ML estimates for known or invented materials (not first-principles results):

formula	symmetry	theory	predicted energy gap [eV]
KGe₁₉C₁₈H₁₅	P1, No. 1	ML-HSE06 hybrid DFT	2.86
Bi₃Ca₂MgO₁₅V₃	P4/mmm, No. 123	ML-HSE06 hybrid DFT	3.56
AgSbTe₃	C2/m, No. 12	ML-HSE06+D3	0.00
B₂Br₄O₁₃	P2₁2₁2₁, No. 19	ML-DD-r2SCANH with spin-orbit coupling	7.07
Ag₂MgS₄Si	I4̄, No. 82	ML-DD-RSH-CAM with spin-orbit coupling	3.81
Ba3Sr3Au2	P4122	ML-HSE06 hybrid DFT	0.00
C₄H₅N₃O₄S	P2₁/c, No. 14	ML-HSE06 hybrid DFT	4.39
CrSiNbO6	P312	ML-HSE06 hybrid DFT	3.58
TaTi₃Zn₂	Pmmm, No. 47	ML-HSE06 hybrid DFT	0.00
HfTi4Cr7Ag28S36	P-62m	ML-HSE06 hybrid DFT	0.00
Al₅Co₂Fe₇La₃Ti₄	C2/c, No. 15	ML-DD-r2SCANH with spin-orbit coupling	0.48
Ge₂SbTe₈Y₃	C2/m, No. 12	ML-evGW0	1.51
Zr3Ge4SbTe	Amm2	ML-HSE06 hybrid DFT	0.00
Li3N2VCo6	Fddd	ML-HSE06 hybrid DFT	0.00
CsNaB2Br8	Immm	ML-GW (G0W0 from r2SCAN)	7.21
AgAs₂Ga₃Te₂	Ibam, No. 72	ML-HSE06 hybrid DFT	0.42
OsAsS	P21	ML-HSE06 hybrid DFT	1.80
Rb2Pb2USe6	C2/m	ML-HSE06 hybrid DFT	1.66
KNaMnO2	C2/c	ML-GW (G0W0 from r2SCAN)	2.79
H₁₁N₃O₅V₁₀	R3c, No. 161	ML-HSE06 hybrid DFT	0.98
Al₄Bi₂O₉	Pbam, No. 55	ML-HSE06 hybrid DFT	4.13
Br₄Nb₃Se₈	P2/m, No. 10	ML-HSE06 hybrid DFT	1.26
GeSSe	P2₁/c, No. 14	ML-HSE06 hybrid DFT	2.64
Ba₃P₁₄Sn₈	P2₁/c, No. 14	ML-HSE06 hybrid DFT	1.40
F₁₇La₃Sr₄	P1, No. 1	ML-HSE06 hybrid DFT	8.91
Cr₂FeNbO₈	C2/m, No. 12	ML-HSE06 hybrid DFT	1.34
AgCu₅RhS₇	C2/m, No. 12	ML-HSE06 hybrid DFT	0.00
AlGaSe₃	Cmc2₁, No. 36	ML-HSE06 hybrid DFT	2.46
C16H12O2	P21	ML-DD-r2SCANH with spin-orbit coupling	4.81
Ge2F5	Cc	ML-HSE06 hybrid DFT	5.53
Ni2IrS3O	C2/c	ML-DD-r2SCANH	0.57
Ac₂KO₆Ta	C2/m, No. 12	ML-HSE06 hybrid DFT	5.38